| Formula | Symmetry | Functional | Hole density of states mass [m_e] |
|---|---|---|---|
| hexagonal Na$_3$Bi (sodium bismuthide) | P6$_3$/mmc, No. 194 | ML-r2SCAN+rVV10 | 2.60 |
| hexagonal Ag8 Se1 Te12 Y6 | P6$_3$/mmc, No. 194 | ML-r2SCAN+rVV10 | 0.71 |
| orthorhombic Al4 Ba1 Cs2 O16 Si4 | Iba2, No. 45 | ML-r2SCAN | 10.4 |
| triclinic C$_{28}$H$_{12}$F$_4$N$_4$O$_2$S$_2$ | P$\bar{1}$, No. 2 | ML-r2SCAN+rVV10 | 6.6 |
| Cs3K3Ga2Se6 | C2/c | ML-r2SCAN+rVV10 | 5.1 |
| orthorhombic La2 Mg1 Se5 Sn1 | Cmc2$_1$, No. 36 | ML-r2SCAN+rVV10 | 0.96 |
| monoclinic Ce1 O9 Pb1 Ra2 Te1 | P2$_1$, No. 4 | ML-r2SCAN | 5.9 |
| Mg2NiPb6F18 | C2 | ML-r2SCAN+U | 9.4 |
| Rb2NaMnH6 | P-3m1 | ML-r2SCAN | 20.6 |
| RbCeF5 | Immm | ML-r2SCAN | 12.3 |
| CuY4Si5O17 | P21/m | ML-r2SCAN | 10.0 |
| MgGeMo3O12 | Pna21 | ML-r2SCAN | 10.6 |
| tetragonal Ba8 Bi4 Cl2 O1 | I4/mmm, No. 139 | ML-r2SCAN+rVV10 | 1.07 |
| Cd2B3As4P3 | Fm-3m | ML-r2SCAN+rVV10 | 1.59 |
| monoclinic S4 Sc12 Se8 Te9 | C2/m, No. 12 | ML-r2SCAN+rVV10 | 1.25 |
| C8H11N3O3P | P-1 | ML-r2SCAN+rVV10 | 10.5 |